Estimated by a model fitted to DFT

When In$_\text{C}$-Al$_\text{Si}$ in 4H-carborundum is calculated with ML-estimated HSE06 hybrid DFT, the pairing energy (neutral defects, positive = bound) is 1.81 eV.
When Ag on Hf's site next to Sn on Hf's site in monoclinic HfO2 (space group P21/c) is calculated with ML-HSE06 hybrid DFT, the pairing energy (Ag$_\text{Hf}$[-3] + Sn$_\text{Hf}$[0] -> (Ag$_\text{Hf}$–Sn$_\text{Hf}$)[-3], positive = bound) is 0.17 eV.